# ML estimates for materials that may not exist (not calculations)

[ML-r2SCAN+rVV10 with HSE06 band edges] orthorhombic As₃LiSi₂ [Cmc2₁, No. 36], Li vacancy (VLi), in the growth that favours it most (remark: further charges may be stable): formation energy with the Fermi level at midgap = 0.46 eV
[ML-r2SCAN with HSE06 band edges] monoclinic Bi₂O₁₂W₃ [P2₁/c, No. 14], Cl substituting for O (ClO), in the growth that favours it most (remark: further charges may be stable): formation energy with the Fermi level at midgap = 0.52 eV
[an ML model of the study of a defect (r2SCAN, against HSE06's band edges)] monoclinic O₆Sc₃Y [P2₁/m, No. 11], F substituting for O (FO) (remark: further charges may be stable): mid-gap defect formation energy in the most favourable chemical-potential limit = -1.95 eV
[an ML model of the study of a defect (r2SCAN+rVV10, against HSE06's band edges)] hexagonal S₂W [P6₃/mmc, No. 194], P substituting for S (PS) (remark: further charges may be stable): mid-gap defect formation energy in the most favourable chemical-potential limit = 0.45 eV
[an ML model of the study of a defect (r2SCAN, against HSE06's band edges, with one trapped carrier's self-interaction removed)] Be2AlGeSiN5 [Cc], Ga on Si's site (remark: further charges may be stable): mid-gap defect formation energy in the most favourable chemical-potential limit = 0.16 eV
[ML-r2SCAN with HSE06 band edges] monoclinic BiO₆ScSr₂ [P2₁/c, No. 14], Sb substituting for Sc (SbSc), in the growth that favours it most (remark: further charges may be stable): formation energy with the Fermi level at midgap = -0.05 eV
[ML-r2SCAN with HSE06 band edges] monoclinic Cu₂S₅Sr₂U [C2/m, No. 12], Co substituting for U (CoU), in the growth that favours it most (remark: further charges may be stable): formation energy with the Fermi level at midgap = 1.12 eV
[ML-r2SCAN with HSE06 band edges] C-type Dy₂O₃, S substituting for O (SO), in the growth that favours it most (remark: further charges may be stable): formation energy with the Fermi level at midgap = 2.09 eV
[ML-r2SCAN with HSE06 band edges] orthorhombic Cu₃Ge₆O₁₂Zn [P2₁2₁2₁, No. 19], O self-interstitial (Oᵢ), in the growth that favours it most (remark: further charges may be stable): formation energy with the Fermi level at midgap = 1.12 eV
[ML-r2SCAN with HSE06 band edges] orthorhombic La₂O₆W [P2₁2₁2₁, No. 19], Eu substituting for La (EuLa), in the growth that favours it most (remark: further charges may be stable): formation energy with the Fermi level at midgap = 0.08 eV
[ML-r2SCAN with HSE06 band edges] Ba2Al2Se5 [P21/c], Al on Se's site, in the growth that favours it most (remark: further charges may be stable): formation energy with the Fermi level at midgap = 2.69 eV
[ML-r2SCAN+rVV10 with HSE06 band edges] tetragonal ordered AlSb₀.₅P₀.₅ [P-4m2, No. 115], Sb self-interstitial (Sbᵢ), in the growth that favours it most (remark: further charges may be stable): formation energy with the Fermi level at midgap = 3.35 eV
[ML-r2SCAN with HSE06 band edges] tetragonal ordered Ge₀.₇₅Si₀.₂₅OSe [P-4, No. 81], Ga substituting for Ge (GaGe), in the growth that favours it most (remark: further charges may be stable): formation energy with the Fermi level at midgap = 0.61 eV
[ML-r2SCAN with HSE06 band edges] tetragonal AgGaS₂ [I-42d, No. 122], Si substituting for Ga (SiGa), in the growth that favours it most (remark: further charges may be stable): formation energy with the Fermi level at midgap = 0.34 eV
[ML-r2SCAN with HSE06 band edges] rock salt-derived Mg₂N₃Nb [C2/m, No. 12], Mn substituting for Mg (MnMg), in the growth that favours it most (remark: further charges may be stable): formation energy with the Fermi level at midgap = -0.45 eV
[ML-r2SCAN with HSE06 band edges] GaGeO3 [P-31m], N on O's site, in the growth that favours it most (remark: further charges may be stable): formation energy with the Fermi level at midgap = 2.82 eV
[ML-r2SCAN with HSE06 band edges] Gd6TiBi6O20 [R32], Sn on Bi's site, in the growth that favours it most (remark: further charges may be stable): formation energy with the Fermi level at midgap = 1.18 eV
[an ML model of the study of a defect (r2SCAN, against HSE06's band edges)] triclinic Ge₃In₄O₁₂ [P-1, No. 2], H at an interstitial site (Hᵢ) (remark: further charges may be stable): mid-gap defect formation energy in the most favourable chemical-potential limit = -0.62 eV
[ML-r2SCAN+rVV10 with HSE06 band edges] tetragonal Bi₃Ca₅F [I4/mcm, No. 140], La substituting for Ca (LaCa), in the growth that favours it most (remark: further charges may be stable): formation energy with the Fermi level at midgap = 0.14 eV
[ML-r2SCAN with HSE06 band edges] tetragonal BeCd₄S₅ [I-4, No. 82], S vacancy (VS), in the growth that favours it most (remark: further charges may be stable): formation energy with the Fermi level at midgap = 1.12 eV
[ML-r2SCAN+rVV10 with HSE06 band edges] rhombohedral DyRbS₂ [R-3m, No. 166], Dy self-interstitial (Dyᵢ), in the growth that favours it most (remark: further charges may be stable): formation energy with the Fermi level at midgap = 1.74 eV
[ML-r2SCAN with HSE06 band edges] orthorhombic NaO₃Ta [Cmcm, No. 63], Na self-interstitial (Naᵢ), in the growth that favours it most (remark: further charges may be stable): formation energy with the Fermi level at midgap = 0.08 eV
[ML-r2SCAN with HSE06 band edges] monoclinic FeSbSe [P2₁/c, No. 14], N substituting for Se (NSe), in the growth that favours it most (remark: further charges may be stable): formation energy with the Fermi level at midgap = 2.91 eV
[ML-r2SCAN+rVV10 with HSE06 band edges] monoclinic B₂BaS₄ [P2₁/c, No. 14], S self-interstitial (Sᵢ), in the growth that favours it most (remark: further charges may be stable): formation energy with the Fermi level at midgap = 1.12 eV